- InAl2As3 (No. 9): ML-r2SCAN+rVV10 maximum phonon wavenumber 385 cm-1
- BaHfSi3O9 (P-6c2): ML-r²SCAN maximum phonon wavenumber 1147 cm-1
- Bi2Ti3O9 (No. 176): ML-r²SCAN maximum phonon wavenumber 933 cm-1
- SrMgOMo (No. 129): ML-r²SCAN maximum phonon wavenumber 475 cm-1
- lead squarate (No. 140): ML-r²SCAN maximum phonon wavenumber 1892 cm-1
- Sr5Cr2N6 (R-3m): ML-r²SCAN maximum phonon wavenumber 848 cm-1
- Sr3Ca3As4Te2 (P-62m): ML-r2SCAN+rVV10 maximum phonon wavenumber 252 cm-1
- Na3Ca3CoP4 (No. 2): ML-r²SCAN maximum phonon wavenumber 354 cm-1
- LuIrO3 (Pnma): ML-r²SCAN maximum phonon wavenumber 679 cm-1
- CaYIn2Se4 (No. 10): ML-r2SCAN+rVV10 maximum phonon wavenumber 229 cm-1
- Tb2Pd2AsPO2 (No. 99): ML-r²SCAN maximum phonon wavenumber 566 cm-1
- Al2CF2 (No. 164): ML-r2SCAN+rVV10 maximum phonon wavenumber 927 cm-1
- Ba2La2ZnNiSe6 (No. 10): ML-r2SCAN+rVV10 maximum phonon wavenumber 235 cm-1
- Sr2NbWN5 (No. 36): ML-r²SCAN maximum phonon wavenumber 959 cm-1
- As6P4Se15 (No. 5): ML-r2SCAN+rVV10 maximum phonon wavenumber 473 cm-1
- Rb2MnSnTe4 (No. 70): ML-r2SCAN+rVV10 maximum phonon wavenumber 214 cm-1